Machine-learning estimates, not calculations

| Crystal | Symmetry | Case | Functional | Remark | Result |
|---|---|---|---|---|---|
| GaSb | F-43m | migration of interstitial Re, zinc-blende, charge 0 | ML-predicted r2SCAN | - | migration barrier 0.82 eV |
| sinoite (Si2N2O) | - | Fe on Si's site next to interstitial Fe | surrogate HSE06 | - | association energy for Fe_Si(-1) + Fe_i(+1) → Fe_Si–Fe_i(0) 1.65 eV |
| 4H-SiC | - | nearest-neighbor pair of interstitial N and a Sb_Si substitution | ML-predicted HSE06 | - | energy released by the reaction Sb_Si(+1) + N_i(+1) → Sb_Si–N_i(+2) -0.75 eV |
| TiSi2 | Fddd | Lu on Si moving with a neighbouring V_Si, C54 | surrogate r2SCAN | - | migration enthalpy 1.8 eV |
| β-Ga$_2$O$_3$ | - | pair made of In substituting for Ga and vanadium in an interstitial position | surrogate HSE06 | - | pairing energy (neutral pair from neutral constituents, positive if bound) 0.16 eV |
| zinc-blende InP | - | single Ti atom replacing In and substitutional Zn on the In site side by side | ML-HSE06 | shallow levels aren't counted | transition level above valence band (0/-1) 1.32 eV |
| wurtzite AlN | - | substitutional La on the Al site immediately neighbouring substitutional Nb on the Al site | ML-predicted HSE06 | - | binding energy (positive if they attract) (La_Al(0) + Nb_Al(+1) → La_Al–Nb_Al(+1)) 0.3 eV |
| ceria (CeO2) | Fm-3m | Zr substituting for Ce with the Ge-on-Ce substitution as its nearest neighbour | ML-estimated HSE06 | shallow levels aren't counted | thermodynamic 0/-2 level above the valence band 3.08 eV |
| zinc-blende BAs | - | one Cu atom in an interstitial position and La at a site normally held by B on neighbouring sites | estimated HSE06 | - | fixed-charge binding energy (q = -1) 0.39 eV |
| wurtzite GaN | P63mc | Si replacing a Ga atom next to Zr replacing a Ga atom | estimated HSE06 | - | binding energy (positive if they attract) (Si_Ga(+1) + Zr_Ga(+1) → Si_Ga–Zr_Ga(+2)) -0.38 eV |
| HfSiO4 | I41/amd | interstitial Ta diffusion, zircon-type, charge +3 | estimated HSE06 | - | migration energy 1 eV |
| B1 MgO | - | As_O-Sc_Mg pair | surrogate HSE06 | shallow levels aren't counted | +2/+1 charge-state transition energy above the VBM 1.67 eV |
| ZnTe | - | Ti on Zn moving with a neighbouring V_Zn with charge -2, zinc-blende | ML-predicted HSE06 | - | energy barrier for diffusion (excluding formation) 1.51 eV |
| Al2O3 | C2/m | interstitial Sc atom, q = +1, θ-phase | estimated r2SCAN | - | rate-limiting migration barrier 1.11 eV |
| zinc-blende GaAs | F-43m | Sr atom occupying a Ga site beside Lu replacing a Ga atom | ML-predicted HSE06 | shallow levels aren't counted | distance of the +1/0 level below the conduction band 1.29 eV |
| ZrO2 | - | mobile interstitial Sb carrying total charge +3, tetragonal | estimated r2SCAN | - | migration enthalpy 2.05 eV |